Ag(100) on a MgAl$_{2}$C$_{2}$(10$\bar{1}$1) substrate; ML-r2SCAN+rVV10 with HSE06 band edges (remark: this method failed a lab check); Φ$_{Bn}$: 1.7 eV
NbRu(101) on a Ca$_{4}$Bi$_{2}$O(001) substrate; ML-r2SCAN+rVV10 with HSE06 band edges (remark: this method failed a lab check); Φ$_{Bn}$: 0.4 eV
I41md NbP(001) on F-43m AlP(110); ML-r2SCAN+rVV10 with HSE06 band edges (remark: this method failed a lab check); Φ$_{Bn}$: 0.9 eV
MoN(10$\bar{1}$0) on a CsBr(100) substrate; ML-r2SCAN+rVV10 with HSE06 band edges (remark: this method failed a lab check); Φ$_{Bn}$: 1.9 eV
Fe(110) on an AcBr$_{3}$(10$\bar{1}$0) substrate; ML-r2SCAN+rVV10 with HSE06 band edges (remark: this method failed a lab check); Φ$_{Bn}$: 1.5 eV
Fm-3m VN(100) on Cmcm La3TaO7(001); ML-r2SCAN+rVV10 with HSE06 band edges (remark: this method failed a lab check); Φ$_{Bn}$: 1.7 eV
Ni(100) on an InGaAs$_{2}$(100) [zincblende (110)] substrate; ML-r2SCAN+rVV10 with HSE06 band edges (remark: this method failed a lab check); Φ$_{Bn}$: -0.1 eV
I4/mmm TiAl3(001) on R-3m Al4C3(0001); ML-r2SCAN+rVV10 with HSE06 band edges (remark: this method failed a lab check); Φ$_{Bn}$: 0.7 eV
CaAg(111) on an AgTaF$_{6}$(001) substrate; ML-r2SCAN+rVV10 with HSE06 band edges (remark: this method failed a lab check); Φ$_{Bn}$: 0.7 eV
Nb$_{3}$Au(100) on a Nb$_{2}$O$_{5}$(100) substrate; ML-r2SCAN+rVV10 with HSE06 band edges (remark: this method failed a lab check); Φ$_{Bn}$: 0.3 eV
Fm-3m Co2MnSi(110) on P-31m Li2ZrF6(10-10); ML-r2SCAN+rVV10 with HSE06 band edges (remark: this method failed a lab check); Φ$_{Bn}$: 2.9 eV
Co$_{2}$FeAl(110) on a cubic GaN(110) substrate; ML-r2SCAN+rVV10 with HSE06 band edges (remark: this method failed a lab check); Φ$_{Bn}$: 0.9 eV
Tc(0001) on an YScO$_{3}$(001) substrate; ML-r2SCAN+rVV10 with HSE06 band edges (remark: this method failed a lab check); Φ$_{Bn}$: 2.6 eV
α-W(100) on a MnTe(10$\bar{1}$2) substrate; ML-r2SCAN+rVV10 with HSE06 band edges (remark: this method failed a lab check); Φ$_{Bn}$: 0.6 eV
HfN(100) on a MoSe$_{2}$(0001) substrate; ML-r2SCAN+rVV10 with HSE06 band edges (remark: this method failed a lab check); Φ$_{Bn}$: 0.4 eV
Hf$_{3}$Ge(100) on a BaZrO$_{3}$(100) substrate; ML-r2SCAN+rVV10 with HSE06 band edges (remark: this method failed a lab check); Φ$_{Bn}$: 0.6 eV